Estimated by a model fitted to DFT

Q: What does ML-predicted r2SCAN+rVV10 give for HfZrO4 (001) (P-1) [baddeleyite (001)] covered by Ni (100) (Fm-3m) (remark: this method failed a lab check: work of separation)?
A: The work of separation is 1.9 J/m².

Task: estimate the ML-predicted r2SCAN+rVV10 result for Ti3Se4 (10-10) (P63/m) covered by Co (110) (Fm-3m).
Answer: work of separation 2.3 J/m²

Task: estimate the ML-predicted r2SCAN+rVV10 result for RbLuS2 (10-11) (R-3m) covered by LuVO4 (110) (I41/amd).
Answer: work of separation 0.4 J/m²

Q: What does ML-predicted r2SCAN+rVV10 give for KHgF3 (110) (Pm-3m) covered by InSb (110) (F-43m)?
A: The work of separation is 1.2 J/m².

Task: estimate the ML-predicted r2SCAN+rVV10 result for Cmcm ScGe(010) on I4/mmm Th2N2Te(102) (remark: this method failed a lab check: work of separation).
Answer: work of separation 1.3 J/m²

Q: What does ML-predicted r2SCAN+rVV10 give for P63/mcm Hf5Al3N(10-10) on Pm-3m TaIr3(100)?
A: The work of separation is 5.8 J/m².

Task: estimate the ML-predicted r2SCAN+rVV10 result for TiO2 (100) (P42/mnm) covered by Bi2Te3 (0001) (R-3m).
Answer: work of separation 0.2 J/m²

Q: What does ML-predicted r2SCAN+rVV10 give for Zr (0001) (P63/mmc) covered by Cr2AlC (10-10) (P63/mmc)?
A: The work of separation is 3.2 J/m².

Q: What does ML-predicted r2SCAN+rVV10 give for PdGe (111) (Pnma) covered by Fe (111) (Im-3m)?
A: The work of separation is 3.6 J/m².

Task: estimate the ML-predicted r2SCAN+rVV10 result for CaCl2 (100) (Pnnm) covered by VP (10-10) (P63/mmc) (remark: this method failed a lab check: work of separation).
Answer: work of separation 0.3 J/m²

Task: estimate the ML-predicted r2SCAN+rVV10 result for Mo3Al2C (100) (P4132) covered by Tc (0001) (P63/mmc).
Answer: work of separation 4.5 J/m²

Q: What does ML-predicted r2SCAN+rVV10 give for Gd2Sn2O7 (110) (Fd-3m) covered by Cu2SiS3 (010) (Cc)?
A: The work of separation is 1 J/m².

Task: estimate the ML-predicted r2SCAN+rVV10 result for DyCl3 (021) (Cmcm) covered by In (101) (I4/mmm) (remark: this method failed a lab check: work of separation).
Answer: work of separation 0.4 J/m²

Q: What does ML-predicted r2SCAN+rVV10 give for CdS (10-10) (P63mc) covered by NbN (10-10) (P-6m2) (remark: this method failed a lab check: work of separation)?
A: The work of separation is 0.5 J/m².

Task: estimate the ML-predicted r2SCAN+rVV10 result for a film of Ga (010) on rhenium diboride-structured ReB2 (11−20) (remark: this method has passed no lab check, and failed one on pairs that react).
Answer: work of separation 3.1 J/m²

Task: estimate the ML-predicted r2SCAN+rVV10 result for Fm-3m LaTe(100) on Pm-3m TmAu(100).
Answer: work of separation 1.6 J/m²